ML estimates for materials that may not exist (not first-principles results).

Hf3Sc on a-HfSiO4 | ML-r²SCAN (remark: a learned potential made the glass) | W_sep (unrelaxed) 3.17 J/m²
Co3Cd on a-SiO2 | ML-r²SCAN (remark: a learned potential made the glass) | W_sep (unrelaxed) 0.33 J/m²
crystalline Hf3WN4 on a-Al2O3 | ML-r²SCAN (remark: a learned potential made the glass) | W_sep (unrelaxed) 1.05 J/m²
BeGa on amorphous ZrO2 with 7 O/nm² between them | ML-r²SCAN (remark: a learned potential made the glass) | W_sep (unrelaxed) 3.97 J/m²